Estimated by a model fitted to DFT

Q: What does estimated hybrid DFT (HSE06) give for Zr-site Ge paired with Zr-site Y in ordered Hf0.5Zr0.5O2 in Pc (ordered arrangement of the alloy atoms) (remark: shallow levels aren't counted)?
A: The trap level Et − Ev (0/-) is 0.88 eV.

Task: estimate the ML-DFT (r2SCAN) result for migration of the Co interstitial in zinc-blende CdTe in F-43m (+2 charge state).
Answer: migration barrier 0.47 eV

Task: estimate the surrogate hybrid DFT (HSE06) result for Cl on C's site next to interstitial Cl in C in Fd-3m.
Answer: association energy ((Cl_{C}-Cl_{i}) (q = -2) formed from Cl_{C} (q = -1) + Cl_{i} (q = -1), energy cost of separating the pair) 3.33 eV

Task: estimate the ML-hybrid DFT (HSE06) result for Al-site Ga paired with Al-site Zr in theta-Al2O3 (remark: shallow levels aren't counted).
Answer: trap level Et − Ev (+/0) 5.34 eV

Task: estimate the ML-hybrid DFT (HSE06) result for Si-site Mg paired with Co at an interstitial site in 4H-SiC.
Answer: association energy (neutral pair from neutral constituents, energy cost of separating the pair) 3.98 eV

Q: What does estimated DFT (r2SCAN) give for vacancy-assisted diffusion of substitutional O on Mo sites in bcc Mo in Im-3m?
A: The migration barrier is 1.28 eV.

Task: estimate the ML-predicted hybrid DFT (HSE06) result for La-site Ge paired with Mn at an interstitial site in A-La2O3 (remark: shallow levels aren't counted).
Answer: trap depth Ec − Et (-/2-) 1.18 eV

Task: estimate the ML-hybrid DFT (HSE06) result for C at an interstitial site paired with H at an interstitial site in CaF2 in Fm-3m (remark: shallow levels aren't counted).
Answer: trap level Et − Ev (2+/+) 3.54 eV

Task: estimate the ML-estimated hybrid DFT (HSE06) result for In-site B paired with O-site C in bixbyite In2O3 in Ia-3.
Answer: association energy ((B_{In}-C_{O}) (q = +6) formed from B_{In} (q = 0) + C_{O} (q = +6), energy cost of separating the pair) 2.45 eV

Q: What does ML-estimated hybrid DFT (HSE06) give for N on O's site next to interstitial K in wurtzite ZnO in P63mc?
A: The association energy ((N_{O}-K_{i}) (q = +4) formed from N_{O} (q = +3) + K_{i} (q = +1), energy cost of separating the pair) is -1.07 eV.

Task: estimate the estimated hybrid DFT (HSE06) result for Si-site Al paired with Cr at an interstitial site in α-quartz SiO2.
Answer: association energy ((Al_{Si}-Cr_{i}) (q = 0) formed from Al_{Si} (q = -1) + Cr_{i} (q = +1), energy cost of separating the pair) 1.41 eV

Q: What does ML-hybrid DFT (HSE06) give for Au on Si's site next to interstitial Cl in diamond cubic Si in Fd-3m?
A: The association energy ((Au_{Si}-Cl_{i}) (q = +2) formed from Au_{Si} (q = +1) + Cl_{i} (q = +1), energy cost of separating the pair) is 0.67 eV.

Q: What does surrogate DFT (r2SCAN) give for W migration by the interstitial mechanism in LiTaO3 in R3c (rhombohedral, charge +2)?
A: The migration barrier is 1.98 eV.

Task: estimate the ML-predicted hybrid DFT (HSE06) result for Hf-site Ag paired with O-site N in monoclinic HfO2 in P2_1/c (remark: shallow levels aren't counted).
Answer: trap level Et − Ev (+/0) 1.88 eV

Task: estimate the estimated hybrid DFT (HSE06) result for antisite O on the Ga sublattice paired with an O monovacancy in monoclinic Ga2O3.
Answer: association energy ((O_{Ga}-V_{O}) (q = 0) formed from O_{Ga} (q = 0) + V_{O} (q = 0), energy cost of separating the pair) 2.35 eV

Task: estimate the ML-estimated hybrid DFT (HSE06) result for Fe on Ga's site next to Sb on Ga's site in InGaZnO4 in P2/m (an ordered alloy).
Answer: association energy ((Fe_{Ga}-Sb_{Ga}) (q = +2) formed from Fe_{Ga} (q = 0) + Sb_{Ga} (q = +2), energy cost of separating the pair) 0.07 eV